compound	symmetry	functional	strongest infrared line [cm-1]
rhombohedral Zn4Se3Te	R3m, #160	ML-r2SCAN	188
monoclinic RaBe(PO4)Cl	Cc, #9	ML-r2SCAN	1025
trigonal Mn2PtO6	P-31m, #162	ML-r2SCAN+U and HSE06	497
tetragonal KAlO2	P41212, #92	ML-r2SCAN	815
Zn4Se3O	P-43m	ML-r2SCAN	324
orthorhombic Cu3PSe2Br2	Pmn21, #31	ML-r2SCAN	388
orthorhombic Na2LiNbCu2S7	P212121, #19	ML-r2SCAN	370
monoclinic Nb5Al4Tl5B6O30	C2/c, #15	ML-r2SCAN	1081
AgCoSbF6	P312	ML-r2SCAN+U and HSE06	328
CuNiF4	I41md	ML-r2SCAN+U and HSE06	443
monoclinic Sc2GaIrS2Cl8	C2/c, #15	ML-r2SCAN+rVV10 and r2SCAN	328
rhombohedral CaSn3S4	R3, #146	ML-r2SCAN+rVV10 and r2SCAN	179
triclinic Ge4Ni5O17	P-1, #2	ML-r2SCAN	609
orthorhombic RaBiF5	Pmn21, #31	ML-r2SCAN	181
tetragonal ScMoO4F	P4/nmm, #129	ML-r2SCAN+U and HSE06	759
triclinic Sr9Ca3Sc3Co4RhO24	P-1, #2	ML-r2SCAN+U and HSE06	460
orthorhombic MgVF4	Cmmm, #65	ML-r2SCAN+U and HSE06	438
triclinic VI3	P-1, #2	ML-r2SCAN+U+rVV10 and HSE06	206
RbPrS2	R-3m	ML-r2SCAN+rVV10 and r2SCAN	169
tetragonal Ba2HfSe2S2	I4/mmm, #139	ML-r2SCAN	283
rhombohedral NiCoO6	R-3, #148	ML-r2SCAN+U and HSE06	795
BAgTe2	Pnma	ML-r2SCAN+rVV10 and r2SCAN	721
orthorhombic MgMn2ZnPt2O8	Imma, #74	ML-r2SCAN+U and HSE06	498
rhombohedral TaHTeSe	R3m, #160	ML-r2SCAN+rVV10 and r2SCAN	1033